Estimates, from a fitted model

# ML-estimated band gap [eV]; ML-estimated thermal conductivity κ [W/(m K)]; ML-estimated highest phonon frequency [cm⁻¹]; ML-estimated melting point [K]
CuPt(GeN)4, 1.39 6.6 787 1194
Pb0.94Sr0.06Zr0.47Ti0.53O3, 3.63 1.62 768 1473
LuSmPr6Si6O24, 6.20 1.73 987 1954
K5TaTe5, 1.96 0.71 220 985
lithium lanthanum tin sulfide (LiLaSnS4) (Ama2), 2.58 1.18 406 1245
Hg11Ti3Se6Cl20, 2.53 0.367 388 615
hafnium aluminum oxide (Hf0.6Al0.4O2), 5.63 5.5 835 2293
strontium zinc selenide (Sr2ZnSe3), 2.80 1.29 219 1511
AgSbPbSe0.06S2.94 (Pmn21), 1.55 0.343 323 841
cesium nickel mercury iodide (CsNiHgI5), 1.50 0.425 216 635
neodymium manganese aluminum selenide (Nd3MnAlSe7), 1.77 0.87 325 1533
DySI, 3.47 1.75 294 1679
Ta0.3AlSb0.7O4, 4.65 11.4 876 1789
PbFCl0.9Br0.1, 4.66 0.54 333 867
TlSbP2Se6, 1.70 0.67 459 774
Ni2CaTeO6, 2.78 4.65 721 1985
potassium silver cobalt fluoride (K0.6Ag0.4CoF3), 4.44 1.85 495 1080
TlCdCO3F, 4.28 1.07 1433 967
magnesium sodium chromium phosphide (MgNa4CrP3), 0.78 2.56 405 1148
Ba1.9Zn0.1SiTe2S2, 2.31 0.80 533 1386
MgTePdF (P4/nmm), 1.17 9.6 358 1242
strontium calcium aluminum sulfide (Sr0.8Ca0.2Al2S4), 4.59 1.81 515 1479
gallium manganese carbide (Ga0.9Mn0.1C), 1.68 12.5 868 1551
Pb6Pr7YbSe6O12, 1.61 1.41 499 1667
lithium cerium indium sulfide (LiCeIn4S8), 1.70 1.35 387 1349
indium hafnium oxide (In4Hf3O12), 4.20 3.18 756 2204
SnH5CI2BrN2, 1.81 1.05 2905 521
rubidium iron oxide (Rb3FeO3), 2.43 1.30 600 1093
Li2Ba0.1Sr0.9SnS4, 3.08 1.84 415 1312
MnLaTeO, 1.48 3.06 430 1804
strontium magnesium phosphide (SrMg2P2), 2.09 6.9 317 1838
Ba0.98Sr0.02H2O2, 5.43 2.67 3716 954